Machine-learning estimates (not calculations)

C8H4Cl3Br (P21/c), Cl vacancy by ML-DD-RSH-CAM (remark: further charges may be stable) => transition level above valence band (0/-1) 4.92 eV
crystalline AgZrN₂ on an a-Al₂O₃ substrate, with 7 interfacial O atoms per nm² by ML-r2SCAN meta-GGA (remark: a learned potential made the glass) => unrelaxed work of separation 2.54 J/m²
a-Sn₀.₆Ga₀.₄O₁.₈/GaN gate stack by ML-r2SCAN with hybrid band edges (remark: a learned potential made the glass; this method failed a lab check) => electron barrier -0.88 eV
Dy₃CuGeSe₇ (P6₃), substitutional Ni impurity at the Cu site by ML-HSE06 hybrid DFT (remark: further charges may be stable; 4f levels left out) => transition level above valence band (0/-1) 1.81 eV
La12Zn3Sc (P4/mmm) by ML-r2SCAN meta-GGA => predicted band gap 0.00 eV
U₃WS₂O₁₈ (R3̄m) by ML-r2SCAN+U => mean linear thermal expansion at 300 K 8.8 ppm/K
defect chalcopyrite ZnIn₂Se₄(100) on top of tetragonal HgCdTe₂(112) [zincblende (110)] by ML-r2SCAN+rVV10 with HSE06 band edges => valence offset (film less substrate) -0.95 eV
YBa (Pm3̄m) by ML-r2SCAN meta-GGA => resistivity at 300 K 75 μΩ cm
Cu2GaAlO4 (R-3m) by ML-r2SCAN meta-GGA => predicted band gap 1.73 eV
full-Heusler Co₂FeGa(111)/orthorhombic Ag₂GeS₃(100) stack, lattice match 2 by ML-r2SCAN+rVV10 (remark: this method failed a lab check) => work of separation 2.41 J/m²
PrFe₂B₂ (Fddd) by ML-r2SCAN meta-GGA (remark: without LO-TO splitting) => highest zone-center phonon frequency 721 cm⁻¹
NaAg₃Ta₄O₁₂ (R3c), (112̄0) facet by ML-r2SCAN meta-GGA => surface energy 1.17 J/m²